{"compound": "Si covered by a-Dy2S3", "method": "ML-r2SCAN with hybrid band edges", "remark": "a learned potential made the glass; this method failed a lab check; 4f levels left out", "conduction band discontinuity (Dy2S3 minus Si) [eV]": 1.05}
{"compound": "amorphous Si0.9P0.1O1.76N0.2 on monolayer MoTe2", "method": "ML-r2SCAN with hybrid band edges", "remark": "a learned potential made the glass; this method failed a lab check", "conduction band discontinuity (Si0.9P0.1O1.76N0.2 minus MoTe2) [eV]": 2.30}
{"compound": "monolayer WSe2 covered by a-Tm0.8Si0.2O1.6", "method": "ML-r2SCAN with hybrid band edges", "remark": "a learned potential made the glass; this method failed a lab check; 4f levels left out", "conduction band discontinuity (Tm0.8Si0.2O1.6 minus WSe2) [eV]": 2.43}
{"compound": "monolayer WS2 covered by a-TiO2", "method": "ML-r2SCAN with hybrid band edges", "remark": "a learned potential made the glass; this method failed a lab check", "conduction band discontinuity (TiO2 minus WS2) [eV]": -0.03}
{"compound": "amorphous Mg0.8Hf0.2O1.03N0.11 on GaN", "method": "ML-r2SCAN with hybrid band edges", "remark": "a learned potential made the glass; this method failed a lab check", "conduction band discontinuity (Mg0.8Hf0.2O1.03N0.11 minus GaN) [eV]": 1.02}
{"compound": "monolayer MoTe2 covered by a-Si0.6Mg0.4O1.6", "method": "ML-r2SCAN with hybrid band edges", "remark": "a learned potential made the glass; this method failed a lab check", "conduction band discontinuity (Si0.6Mg0.4O1.6 minus MoTe2) [eV]": 2.29}
{"compound": "monolayer WS2 covered by a-Tm0.8Y0.2O1.5", "method": "ML-r2SCAN with hybrid band edges", "remark": "a learned potential made the glass; this method failed a lab check; 4f levels left out", "conduction band discontinuity (Tm0.8Y0.2O1.5 minus WS2) [eV]": 2.98}
{"compound": "monolayer WSe2 covered by a-Al0.6Sc0.4O1.5", "method": "ML-r2SCAN with hybrid band edges", "remark": "a learned potential made the glass; this method failed a lab check", "conduction band discontinuity (Al0.6Sc0.4O1.5 minus WSe2) [eV]": 1.77}
{"compound": "monolayer WS2 covered by a-P0.6Hf0.4O2.3", "method": "ML-r2SCAN with hybrid band edges", "remark": "a learned potential made the glass; this method failed a lab check", "conduction band discontinuity (P0.6Hf0.4O2.3 minus WS2) [eV]": 2.29}
{"compound": "amorphous Sn0.7Si0.3O2 on 4H-SiC", "method": "ML-r2SCAN with hybrid band edges", "remark": "a learned potential made the glass; this method failed a lab check", "conduction band discontinuity (Sn0.7Si0.3O2 minus 4H-SiC) [eV]": -1.26}
{"compound": "Si covered by a-Be0.6Ta0.4O1.6", "method": "ML-r2SCAN with hybrid band edges", "remark": "a learned potential made the glass; this method failed a lab check", "conduction band discontinuity (Be0.6Ta0.4O1.6 minus Si) [eV]": 1.07}
{"compound": "monolayer WSe2 covered by a-Al0.8Ti0.2N1.07", "method": "ML-r2SCAN with hybrid band edges", "remark": "a learned potential made the glass; this method failed a lab check", "conduction band discontinuity (Al0.8Ti0.2N1.07 minus WSe2) [eV]": 0.53}
{"compound": "Si covered by a-Al0.6Si0.4O1.7", "method": "ML-r2SCAN with hybrid band edges, after melting in r2SCAN", "remark": "this method failed a lab check", "conduction band discontinuity (Al0.6Si0.4O1.7 minus Si) [eV]": 2.03}
{"compound": "GaN covered by a-Sr0.7Zr0.3O1.3", "method": "ML-r2SCAN with hybrid band edges", "remark": "a learned potential made the glass; this method failed a lab check", "conduction band discontinuity (Sr0.7Zr0.3O1.3 minus GaN) [eV]": 1.55}
{"compound": "GaN covered by a-Al0.9Ge0.1O1.13N0.28", "method": "ML-r2SCAN with hybrid band edges", "remark": "a learned potential made the glass; this method failed a lab check", "conduction band discontinuity (Al0.9Ge0.1O1.13N0.28 minus GaN) [eV]": 1.96}
{"compound": "monolayer MoSe2 covered by a-B0.8Si0.2O1.6", "method": "ML-r2SCAN with hybrid band edges", "remark": "a learned potential made the glass; this method failed a lab check", "conduction band discontinuity (B0.8Si0.2O1.6 minus MoSe2) [eV]": 3.16}